Surrogate-model predictions

* corundum (Al₂O₃), P atom occupying an Al lattice site complexed with a S atom occupying an O lattice site: surrogate hybrid DFT (HSE06) (remark: shallow levels aren't counted) transition level ε(0/-2) measured down from the CBM 2.08 eV
* 4H-SiC, F atom occupying a C lattice site complexed with a Pt atom occupying a Si lattice site: ML-estimated hybrid DFT (HSE06) pairing energy for neutral defects (> 0 is attractive) 4.45 eV
* bixbyite Y₂O₃, vacancy-assisted diffusion of substitutional S on O sites, q = 0: estimated hybrid DFT (HSE06) migration barrier 3.06 eV
* wurtzite ZnO (space group P63mc), La on Zn's site next to Te on O's site: estimated hybrid DFT (HSE06) pairing energy for Fermi level at the conduction band minimum (> 0 is attractive) 0.08 eV
* HfO2 (space group Pca21), As on O's site next to interstitial Cu: surrogate hybrid DFT (HSE06) (remark: shallow levels aren't counted) transition level ε(+6/+5) measured from the VBM 1.34 eV
* ordered Hf₀.₅Zr₀.₅O₂ (space group Pc, No. 7), Ga atom occupying a Hf lattice site complexed with a K atom occupying a Zr lattice site, alloy in an ordered configuration: ML-estimated hybrid DFT (HSE06) pairing energy for neutral defects (> 0 is attractive) 1.68 eV
* tetragonal SrTiO₃, P diffusing interstitially, q = -1: surrogate hybrid DFT (HSE06) migration barrier 1.25 eV
* bixbyite In₂O₃, I atom occupying an O lattice site complexed with a Si atom occupying an O lattice site: surrogate hybrid DFT (HSE06) pairing energy for Fermi level in the middle of the gap (> 0 is attractive) -0.7 eV